Estimates for ideal, clean interfaces

crystal & theory & remark & work of separation [J/m²] \\
\hline
Pm-3m TiIr3(110) on Fd-3m La2Zr2O7(110) & ML-r2SCAN+rVV10 & this method failed a lab check: work of separation & 1.51 \\
rutile ruthenium dioxide (100)/cubic LaRh$_2$(110) interface & ML-r2SCAN+rVV10 & - & 3.56 \\
hexagonal cobalt(10$\bar{1}$1)/L12 ThRh$_3$(100) interface & ML-r2SCAN+rVV10 & - & 4.18 \\
monoclinic Ni$_3$Sn$_4$(001)/chalcopyrite copper aluminum ditelluride (001) interface & ML-r2SCAN+rVV10 & this method failed a lab check: work of separation & 1.11 \\
gold(111)/lithium gallate (010) (β-NaFeO2 type) interface & ML-r2SCAN+rVV10 & this method failed a lab check: a work of adhesion's change between two substrates & 0.85 \\
I4/mcm Ta2Ni(110) on Pm-3m YZn(100) & ML-r2SCAN+rVV10 & - & 3.88 \\
R-3c LaCuO3(01-12) on P-43m Cu3VSe4(100) & ML-r2SCAN+rVV10 & this method failed a lab check: work of separation & 1.15 \\
tetragonal Ti$_5$Se$_4$(110)/tetragonal NbPd$_3$(001) interface & ML-r2SCAN+rVV10 & - & 2.08 \\
Na(110) on MgWO4(−111) (wolframite structure) & ML-r2SCAN+rVV10 & this method failed a lab check: a work of adhesion's change between two substrates & 0.8 \\
cubic YPt$_3$(110)/tetragonal tantalum phosphide (001) interface & ML-r2SCAN+rVV10 & - & 5.07 \\
cubic gallium nitride (110)/anti-Ruddlesden-Popper Ca$_4$P$_2$O(101) interface & ML-r2SCAN+rVV10 & - & 1.37 \\
bcc molybdenum(110)/perovskite yttrium chromite (001) interface & ML-r2SCAN+rVV10 & this method failed a lab check: work of separation & 2.62 \\